a crystalline YZrN2 gate electrode on ZrO2 was studied in ML-DFT (r2SCAN) (remark: a learned potential made the glass; this method failed a lab check), where its EWF equals 3.41 eV. Within ML-DFT (r2SCAN), a Sb3Mo gate electrode on HfO2 (remark: a learned potential made the glass; this method failed a lab check) is found to have an EWF of 4.63 eV. Hf3Mo on amorphous HfO2 was studied in ML-DFT (r2SCAN) (remark: a learned potential made the glass; this method failed a lab check), where its EWF equals 3.50 eV. Within ML-DFT (r2SCAN), a CrIr gate electrode on ZrO2 (remark: a learned potential made the glass; this method failed a lab check) is found to have an EWF of 4.44 eV. Within ML-DFT (r2SCAN), a largely disordered RuZr gate electrode on HfO2 (remark: a learned potential made the glass; this method failed a lab check) is found to have an EWF of 3.72 eV. a Mn3Mg gate electrode on ZrO2 was studied in ML-DFT (r2SCAN) (remark: a learned potential made the glass; this method failed a lab check), where its EWF equals 3.61 eV. Within ML-DFT (r2SCAN), a TiAg gate electrode on ZrO2 (remark: a learned potential made the glass; this method failed a lab check) is found to have an EWF of 3.77 eV. a Tc3W gate electrode on Al2O3, interfacial oxygen 7 nm⁻² was studied in ML-DFT (r2SCAN) (remark: a learned potential made the glass; this method failed a lab check), where its EWF equals 5.18 eV. Within ML-DFT (r2SCAN), a FeSb gate electrode on HfO2 (remark: a learned potential made the glass; this method failed a lab check) is found to have an EWF of 4.65 eV. Within ML-DFT (r2SCAN), a SbZr gate electrode on Al2O3 (remark: a learned potential made the glass; this method failed a lab check) is found to have an EWF of 4.02 eV. a TaZr gate electrode on Al2O3, interfacial oxygen 2 nm⁻² was studied in ML-DFT (r2SCAN) (remark: a learned potential made the glass; this method failed a lab check), where its EWF equals 3.73 eV. Within ML-DFT (r2SCAN), Tc3Ti on amorphous HfO2 (remark: a learned potential made the glass; this method failed a lab check) is found to have an EWF of 3.97 eV. a Fe3Nb gate electrode on SiO2 was studied in ML-DFT (r2SCAN) (remark: a learned potential made the glass; this method failed a lab check), where its EWF equals 4.07 eV. a W3Zn gate electrode on SiO2 was studied in ML-DFT (r2SCAN) (remark: a learned potential made the glass; this method failed a lab check), where its EWF equals 4.10 eV. Within ML-DFT (r2SCAN), crystalline Rh3Ru on amorphous HfO2 (remark: a learned potential made the glass; this method failed a lab check) is found to have an EWF of 4.80 eV. a HfMo gate electrode on Al2O3 was studied in ML-DFT (r2SCAN) (remark: a learned potential made the glass; this method failed a lab check), where its EWF equals 3.72 eV.